ML-r2SCAN with HSE06 band edges predicts that an ErSi/F-terminated diamond(100) stack (remark: this method failed a lab check; 4f levels left out) has a barrier height Φ_Bn of 0.43 eV.

ML-r2SCAN with HSE06 band edges gives a Sr5Si3/GaN(10-10) stack (remark: this method failed a lab check) a barrier height Φ_Bn of 1.05 eV.

ML-r2SCAN with HSE06 band edges gives a Ti5Si3/α-Ga2O3(0001) stack (remark: this method failed a lab check) a barrier height Φ_Bn of 0.02 eV.

ML-r2SCAN with HSE06 band edges gives a Gd5Si3/AlN(0001) stack (remark: this method failed a lab check; 4f levels left out) a barrier height Φ_Bn of 2.02 eV.

ML-r2SCAN with HSE06 band edges predicts that a HfSn/InAlAs2(001) stack (remark: this method failed a lab check) has a barrier height Φ_Bn of 0.46 eV.

ML-r2SCAN with HSE06 band edges gives a ScAg4/c-BN(001) stack (remark: this method failed a lab check) a barrier height Φ_Bn of 3.06 eV.

ML-r2SCAN with HSE06 band edges gives a LaPd3/GaN(0001) stack (remark: this method failed a lab check) a barrier height Φ_Bn of 0.97 eV.

ML-r2SCAN with HSE06 band edges gives a Ca5Sb3/AlN(0001) stack (remark: this method failed a lab check) a barrier height Φ_Bn of 1.70 eV.

ML-r2SCAN with HSE06 band edges predicts that a MgGa2/Si(111) stack, with segregated Hf (remark: this method failed a lab check) has a barrier height Φ_Bn of 0.38 eV.

ML-r2SCAN with HSE06 band edges predicts that a Zr3Ir/ZnO(000-1) stack (remark: this method failed a lab check) has a barrier height Φ_Bn of -0.05 eV.

ML-r2SCAN with HSE06 band edges predicts that a Zr3Cu4Si2/InGaP2(110) stack (remark: this method failed a lab check) has a barrier height Φ_Bn of 0.73 eV.

ML-r2SCAN with HSE06 band edges gives a ScNi2/SiGe(110) stack (remark: this method failed a lab check) a barrier height Φ_Bn of 0.54 eV.

ML-r2SCAN with HSE06 band edges gives an Au5Sn/GaAs(110) stack (remark: this method failed a lab check) a barrier height Φ_Bn of 0.84 eV.

ML-r2SCAN with HSE06 band edges gives PdCu on 6H-SiC(000-1) (remark: this method failed a lab check) a barrier height Φ_Bn of 1.06 eV.

ML-r2SCAN with HSE06 band edges predicts that a Ta2AlC/GaN(000-1) stack (remark: this method failed a lab check) has a barrier height Φ_Bn of 0.91 eV.

ML-r2SCAN with HSE06 band edges predicts that a Rh2Sb/Ge(111) stack (remark: this method failed a lab check) has a barrier height Φ_Bn of 0.65 eV.

ML-r2SCAN with HSE06 band edges predicts that HfRu on Ge(110) (remark: this method failed a lab check) has a barrier height Φ_Bn of 0.48 eV.

ML-r2SCAN with HSE06 band edges predicts that an Y2In/Ga2AsSb(001) stack (remark: this method failed a lab check) has a barrier height Φ_Bn of -0.19 eV.

ML-r2SCAN with HSE06 band edges predicts that a NiAl/GaSb(110) stack (remark: this method failed a lab check) has a barrier height Φ_Bn of 0.25 eV.

ML-r2SCAN with HSE06 band edges gives a RhAs/GaN(000-1) stack (remark: this method failed a lab check) a barrier height Φ_Bn of 1.46 eV.

ML-r2SCAN with HSE06 band edges gives an AuCu/GaAs(100) stack (remark: this method failed a lab check) a barrier height Φ_Bn of 0.75 eV.

ML-r2SCAN with HSE06 band edges predicts that a Nb2Se/O-terminated diamond(100) stack (remark: this method failed a lab check) has a barrier height Φ_Bn of 2.89 eV.

ML-r2SCAN with HSE06 band edges predicts that a ReB2/4H-SiC(0001) stack (remark: this method failed a lab check) has a barrier height Φ_Bn of 0.62 eV.

ML-r2SCAN with HSE06 band edges predicts that a TiZn2/AlN(10-10) stack (remark: this method failed a lab check) has a barrier height Φ_Bn of 2.55 eV.